At the ML-r²SCAN+rVV10 level, PbNpBr6 (R-3) shows a hole effective mass of 1.97 m0. At the ML-r²SCAN+rVV10 level, orthorhombic BSb (Fmm2) shows a hole effective mass of 0.261 m0. According to ML-r2SCAN meta-GGA, mullite-type Al₅O₉B has a hole effective mass of 11.3 m0. At the ML-r²SCAN+rVV10 level, tetragonal Sr₂TePo (P4/mmm) shows a hole effective mass of 0.57 m0. At the ML-r²SCAN+rVV10 level, triclinic Dy₅CsSiTeS₉ (P1) shows a hole effective mass of 1.85 m0. According to ML-r²SCAN+rVV10, triclinic C₁₁H₇ClFAs₃Se (P1̄) has a hole effective mass of 4.9 m0. According to ML-r²SCAN+rVV10, monoclinic Ge₂TeS₃ (Cm) has a hole effective mass of 1.41 m0. According to ML-r2SCAN meta-GGA, Mg3Si4 (R-3c) has a hole effective mass of 0.39 m0. At the ML-r2SCAN meta-GGA level, CsAlCl4·2H2O (C2/c) shows a hole effective mass of 7.2 m0. At the ML-r²SCAN+rVV10, averaged at 300 K level, triclinic C₇H₆BFO₂ (P1̄) shows a direction-averaged hole mass of 5.2 m0. According to ML-r²SCAN+rVV10, rhombohedral rubidium potassium hydride Rb₅K₃H₈ (R3̄m) has a hole effective mass of 1.22 m0. At the ML-r²SCAN+rVV10 level, monoclinic magnesium zinc arsenide Mg₃Zn₃As₄ (Cm) shows a hole effective mass of 0.41 m0. According to ML-r²SCAN+U, Sr2VCo2Te2Se2O18 (P1) has a hole effective mass of 16.7 m0. At the ML-r2SCAN meta-GGA level, orthorhombic In₃Cr₂Tb₃H₄N₁₀ (Pmc2₁) shows a hole effective mass of 3.3 m0. At the ML-r²SCAN+rVV10 level, triclinic Ge₂H₇Se₃SNO₉ (P1̄) shows a hole effective mass of 7.1 m0. At the ML-r2SCAN meta-GGA level, triclinic Bi₃Ag₄Cu₄Sb₃Se₈ (P1̄) shows a hole effective mass of 0.80 m0. At the ML-r²SCAN+rVV10 level, orthorhombic GeSe (Cmc2₁) shows a hole effective mass of 0.53 m0. At the ML-r²SCAN+U level, K4CdTeO6 (C2) shows a hole effective mass of 11.0 m0. At the ML-r²SCAN+rVV10 level, monoclinic C₁₀H₂N₄O₈Pb₃ (C2/c) shows a hole effective mass of 6.2 m0. At the ML model of a calculation of effective masses (r²SCAN on HSE06's structure, without spin-orbit coupling) level, triclinic strontium aluminum nitride Sr₃Al₃N₅ (P1̄) shows a direction-averaged hole mass of 2.30 m0. At the ML-r2SCAN meta-GGA level, Ba15CdPt8O24 (Pm) shows a hole effective mass of 2.86 m0. At the ML-r²SCAN+rVV10 level, SiH4PdC2O2 (P-62m) shows a hole effective mass of 1.55 m0. At the ML-r2SCAN meta-GGA level, orthorhombic K₄OCNBr₃ (Pnma) shows a hole effective mass of 11.1 m0. At the ML-r2SCAN meta-GGA level, orthorhombic BiSr₄SbO₈ (Cmmm) shows a hole effective mass of 0.92 m0.